crystal & symmetry & case & functional & remark & result \\
\hline
SrSi2Ga2 & I4/mmm & - & ML-r2SCAN & - & bulk modulus 65 GPa \\
Ag2S2O5(10-2) & P2_1/m, monoclinic & - & ML-r2SCAN+U & - & specific surface energy 0.20 J m-2 \\
strontium thioaluminate & Fddd, orthorhombic & Cl substitutional on S & ML-HSE06 & further charges may be stable & ε(0/1−) − Ev 3.94 eV \\
BiMoO5 & P2_1/c, monoclinic & - & ML-HSE06 & - & estimated E_gap 2.14 eV \\
CaZnBi2 & I4/mmm & (105) surface & ML-r2SCAN+rVV10 & - & vacuum work function 3.78 eV \\
monolayer WSi2N4 on TaC(100) & - & - & ML-r2SCAN+rVV10 with HSE06 band edges & this method failed a lab check & electron injection barrier 0.39 eV \\
TiTaSi(010) & Fddd, orthorhombic & - & ML-r2SCAN & - & specific surface energy 2.69 J m-2 \\
Ca2Nd3LuO8 & Pnma & - & ML-r2SCAN & - & static εr 24.2 \\
NaKTe(100) & Pnma, orthorhombic & - & ML-r2SCAN+rVV10 & - & ionisation energy 3.29 eV \\
Pt3Ir on an a-HfO2 substrate & - & - & ML-r2SCAN & a learned potential made the glass & unrelaxed Wad 1.56 J m-2 \\
Al0.125Ga0.875As/In0.25Ga0.75As0.375P0.625 on AlAs0.9375P0.0625(001) & - & - & ML-HSE06 + SOC & this method failed a lab check & valence band discontinuity ΔEv (positive if higher in the first layer) 0.17 eV \\
In0.125Ga0.875P/In0.4375Al0.25Ga0.3125P on Ge(001) & - & - & ML-HSE06 + SOC & this method failed a lab check & valence band discontinuity ΔEv (positive if higher in the first layer) 0.27 eV \\
crystalline W3Lu on an a-HfO2 substrate & - & - & ML-r2SCAN & a learned potential made the glass; this method failed a lab check & EWF 3.67 eV \\
MgAuZn2 & R-3, rhombohedral & - & ML-r2SCAN & - & estimated E_gap 0.00 eV \\
Cs2ZnHfS4 & C2/c, monoclinic & native Cs interstitial & ML-HSE06 & further charges may be stable & ε(1+/0) − Ev 3.21 eV \\
LaPtSb & P-6m2, hexagonal & - & ML-r2SCAN & - & resistivity ρ at 300 K 60 μΩ·cm \\